ML-r2SCAN+SOC predicts that NbO2F [P3m1] has an energy separation of the spin-split valence bands of 0.1 meV.

ML-r2SCAN+SOC gives MgClF [P4/nmm] an energy separation of the spin-split valence bands of 0.0 meV.

ML-r2SCAN+SOC gives SnKCsTe₃ [P-1] an energy separation of the spin-split valence bands of 0.0 meV.

ML-r2SCAN+SOC gives CdKF₃ [Pm-3m] an energy separation of the spin-split valence bands of 0.0 meV.

ML-r2SCAN+SOC gives LaBO₃ [Cmcm] an energy separation of the spin-split valence bands of 0.0 meV.

ML-r2SCAN+SOC gives NpTl₂Li₂S₄ [C2/m] an energy separation of the spin-split valence bands of 0.0 meV.

ML-r2SCAN+SOC gives Zr₂ON₂ [P2₁] an energy separation of the spin-split valence bands of 2.0 meV.

ML-r2SCAN+SOC predicts that Ba₂Nb₆O₂₁Se₂ [C2/m] has an energy separation of the spin-split valence bands of 0.0 meV.